* NpCa₂O₅ (C2/c): ML-r²SCAN (remark: without LO-TO splitting) highest zone-center phonon 734 cm-1
* K3PdH5 (P4/mbm): ML-r²SCAN (remark: without LO-TO splitting) highest zone-center phonon 1906 cm-1
* cubic pyrochlore Tm₂Ge₂O₇: ML-r²SCAN (remark: without LO-TO splitting) highest zone-center phonon 785 cm-1
* La14CoNi18Sb4Te8 (R-3m): ML-r²SCAN (remark: without LO-TO splitting) highest zone-center phonon 228 cm-1
* Cd₂Sb₂O₇ (Imma): ML-r²SCAN (remark: without LO-TO splitting) highest zone-center phonon 821 cm-1
* C₆H₄Cl₂N₂NiO (P2/c): ML-r2SCAN+rVV10 (remark: without LO-TO splitting) highest zone-center phonon 3343 cm-1
* YbPS₄ (I4₁/acd): ML-HSE06+D3 (remark: without LO-TO splitting) highest zone-center phonon 602 cm-1
* CuBa₂TeO₆ (Cc): ML-r²SCAN (remark: without LO-TO splitting) highest zone-center phonon 718 cm-1
* Pd₉Ac₈Se₁₂ (I4̄2d): ML-r²SCAN (remark: without LO-TO splitting) highest zone-center phonon 205 cm-1
* Hf₇ZrN₈ (Pm): ML-r²SCAN (remark: without LO-TO splitting) highest zone-center phonon 575 cm-1
* Ni₂CdTeO₆ (R3): ML-r2SCANh (remark: without LO-TO splitting) highest zone-center phonon 702 cm-1
* olivine-type LuLiSiO₄: ML-r²SCAN (remark: without LO-TO splitting) highest zone-center phonon 1030 cm-1
* Au₈CaSr₃S₈ (P3̄m1): ML-r2SCAN+rVV10 (remark: without LO-TO splitting) highest zone-center phonon 380 cm-1
* GaRbCl₄ (Pnma): ML-r2SCAN+rVV10 (remark: without LO-TO splitting) highest zone-center phonon 401 cm-1
* YbPrS₃ (P2₁/m): ML-r²SCAN (remark: without LO-TO splitting) highest zone-center phonon 317 cm-1
* Al₂Ca₅Sb₆ (Pbam): ML-r²SCAN (remark: without LO-TO splitting) highest zone-center phonon 318 cm-1
* LaGa5 (Pmma): ML-r²SCAN (remark: without LO-TO splitting) highest zone-center phonon 237 cm-1
* Rb2HfRuAu2Se6 (P-1): ML-r2SCAN+rVV10 (remark: without LO-TO splitting) highest zone-center phonon 266 cm-1
* TiO₅S (Immm): ML-r2SCAN+rVV10 (remark: without LO-TO splitting) highest zone-center phonon 1231 cm-1
* RaSr₂As₂O₈ (R3̄m): ML-HSE06 (remark: without LO-TO splitting) highest zone-center phonon 865 cm-1
* Ti₄RbLaBa₂O₁₂ (I4/mmm): ML-HSE06 (remark: without LO-TO splitting) highest zone-center phonon 825 cm-1
* ScSbB₂O₆ (R3̄): ML-r²SCAN (remark: without LO-TO splitting) highest zone-center phonon 1218 cm-1
* HfCs₂Br₄F₂ (I4/mmm): ML-r²SCAN (remark: without LO-TO splitting) highest zone-center phonon 469 cm-1
* Ga₃Na₃Se₄S₂ (I4̄2d): ML-r²SCAN (remark: without LO-TO splitting) highest zone-center phonon 349 cm-1